{"formula": "orthorhombic Gd2Ge5Pt3", "sg": "Ibam, #72", "xc": "ML-DFT-r2SCAN", "product of resistivity and electron mean free path along the least favourable axis [×10⁻¹⁶ Ω m²]": 43.7}